Calculated results with some random noise added

| Formula | Space group | Case | Theory | Remark | Result |
|---|---|---|---|---|---|
| polar orthorhombic HfO2 | Pca2_1 | yttrium–yttrium complex (Y(Hf)–Y(Hf)) | approximate HSE06 | the host may rearrange around Y_Hf–Y_Hf(+1); the host may rearrange around Y_Hf(+1) | E_bind (Y(Hf) (q = 0) + Y(Hf) (q = +1) -> (Y(Hf)-Y(Hf)) (q = +1), energy released on pairing) -0.26 eV |
| monoclinic ZrO2 | P21/c | La on Zr's site next to Si on Zr's site | approximate HSE06 | the host may rearrange around La_Zr–Si_Zr(+1) | E_bind (La(Zr) (q = 0) + Si(Zr) (q = +1) -> (La(Zr)-Si(Zr)) (q = +1), energy released on pairing) 1.3 eV |